Crystal; Symmetry; Functional; Debye temperature [K]
Ta7TiNb42SbAs7; Pm-3, no. 200; ML-r2SCAN meta-GGA; 371
La2SF4; P42/mnm, no. 136; ML-r2SCAN meta-GGA; 344
La4PdSn; C2/c, no. 15; ML-r2SCAN meta-GGA; 156
SrMgVO4(OH); P212121, no. 19; ML-r2SCAN meta-GGA; 521
AgTeSe4; P2/c, no. 13; ML-r²SCAN+rVV10; 139
Sc4As6O3; R3m, no. 160; ML-r2SCAN meta-GGA; 351
Nb2NS; P63/mmc; ML-r2SCAN meta-GGA; 562
Al2GeSb2; Pmn21, no. 31; ML-r²SCAN+rVV10; 299
HfZn22; Fd-3m, no. 227; ML-r2SCAN meta-GGA; 342
MgHgS2; I4/mmm; ML-r²SCAN+rVV10; 222
K13ZrSb3O16; R-3m, no. 166; ML-r²SCAN+U; 368
Sc3Rh2Ga4; C2/m, no. 12; ML-r2SCAN meta-GGA; 354
Sm2Te9Pd3S12; P21/m, no. 11; ML-r²SCAN+rVV10; 197
Cs2BeH4; C2221, no. 20; ML-r²SCAN+rVV10; 192
Sc3NbSn2N2; P3m1; ML-r2SCAN meta-GGA; 461
PdGe12Si16P3; P1, no. 1; ML-r2SCAN meta-GGA; 448